By comparison, the ML-estimated a lattice parameter of InSe6Br3 (R-3c) is 1.493 nm.

By comparison, the ML-estimated Debye temperature θ_D of Al0.53Co1.47 is 463 kelvin.

By comparison, the ML-estimated energy gap of Ag6AsS5Cl0.99F0.01 is 1.4 eV.

By comparison, the ML-estimated electrical resistivity of KNi4Se3 is 95 μΩ·cm.